## tetragonal strontium calcium tin oxide SrCa₂Sn₂O₇ in I422, Sr-on-Sn antisite (Sr(Sn)), under the most favorable growth conditions for the defect
ML-r²SCAN with HSE06 band edges results
remark: further charges may be stable
formation energy for EF in the middle of the band gap: 3.28 eV

## Cu3SeS2 in C2/m
ML-DFT-r2SCAN results
bare plasma frequency ωpl: 3.14 eV

## P42/m La2Pd2O5(100) on Fd-3m Ge(111)
ML-r²SCAN+rVV10 with HSE06 band edges results
valence-band offset (film minus the substrate): -2.08 eV

## Co₂MnAl (110) (Fm-3m) with a TiPtGe (110) (F-43m) overlayer
ML-r²SCAN+rVV10 results
remark: this method failed a lab check
ideal work of separation (W_sep): 4.29 J/m²

## rhombohedral rubidium niobium sulfide RbNbS₃ in R-3, Rb self-interstitial (Rbᵢ)
ML-r²SCAN with HSE06 band edges results
remark: further charges may be stable
transition level ε(+1/0) measured from the VBM: 1.61 eV

## P63/m AcBr3(10-10) on R-3c Al2O3(0001), fit 2
ML-r²SCAN+rVV10 results
remark: this method failed a lab check
ideal work of separation (W_sep): 0.55 J/m²

## amorphous Ge43Hf26Y19Cr12 oxide
ML-r²SCAN+rVV10 results
remark: a learned potential made the glass
Young's modulus: 92 GPa

## Nb₂B₃ (010) (Cmcm)/BaSnO₃ (100) (Pm-3m)
ML-r²SCAN+rVV10 with HSE06 band edges results
remark: this method failed a lab check
Schottky barrier height for electrons: -0.66 eV

## 1L-GeSe supported on Bi (0001)
ML-r²SCAN+rVV10 with HSE06 band edges results
remark: this method failed a lab check
Schottky barrier height for electrons: 0.96 eV

## cubic TaTi intermetallic in Fd-3m, vacancy-mediated Ta self-diffusion, path: the easiest
ML-r²SCAN on a learned potential's paths results
Em: 0.80 eV

## orthorhombic Ca₂Ge, substitutional Li impurity at the Ca site (Li(Ca))
ML-DFT-HSE06 results
remark: further charges may be stable
transition level ε(0/-1) measured from the VBM: 0.00 eV

## Ba2TmBiO6 in Fm-3m, (111) surface, from the bulk band edges
ML-DFT-r2SCAN results
remark: 4f levels left out
IP: 4.32 eV

## Ga₀.₅In₀.₅P–Ga₀.₈₁₂₅In₀.₁₈₇₅As heterointerface, (001) orientation, at the in-plane lattice constant of GaAs
ML-HSE06+SOC results
remark: this method failed a lab check
conduction-band offset (second layer minus the first layer): -0.37 eV

## amorphous 48MgO·34TiO₂·18PbO
ML-r²SCAN with HSE06's shift results
remark: a learned potential made the glass; this method failed a lab check
predicted Tauc optical gap: 3.94 eV

## crystalline Pt₃Au on a-SiO₂
ML-DFT-r2SCAN results
remark: a learned potential made the glass; this method failed a lab check
metal gate effective work function: 5.33 eV

## tetragonal neodymium tungsten nitride Nd₄W₃N₁₀ in I4/mmm
ML-DFT-r2SCAN results
formation enthalpy: -1.17 eV atom⁻¹

## SiO₂ (10-11) (P3₂21) with an AlF₃ (01-12) (R-3c) overlayer, lattice match 2
ML-r²SCAN+rVV10 with HSE06 band edges results
valence-band offset (film minus the substrate): -2.35 eV

## tetragonal platinum titanium oxide PtTiO₄ in I4₁/amd
ML-DFT-r2SCAN results
orientation-averaged linear expansion coefficient α(300 K): 3.5 ×10⁻⁶ K⁻¹

## orthorhombic K₂NaC₆N₉ in Immm
ML-DFT-r2SCAN results
ε_inf: 2.36

## hexagonal magnesium rhodium antimonide MgRh₆Sb₄ in P-6m2
ML-DFT-r2SCAN results
bare plasma frequency ωpl: 2.88 eV

## monoclinic calcium bismuth zirconium sulfide CaBi₂ZrS₆ in C2/c
ML-DFT-r2SCAN results
average lattice thermal conductivity κL at 300 K without isotope scattering (Boltzmann transport equation, r2SCAN): 1.22 W/(m K)

## monoclinic aluminum gold phosphide AlAuP₂ in C2/c
ML-DFT-r2SCAN results
effective mass of electrons: 0.28 mₑ

## crystalline TiWC₂ on a-HfO₂
ML-DFT-r2SCAN results
remark: a learned potential made the glass; this method failed a lab check
metal gate effective work function: 4.21 eV

## 1L-WSe₂ supported on HfTe₂
ML-r²SCAN+rVV10 with HSE06 band edges results
remark: this method failed a lab check
Schottky barrier height for electrons: 1.35 eV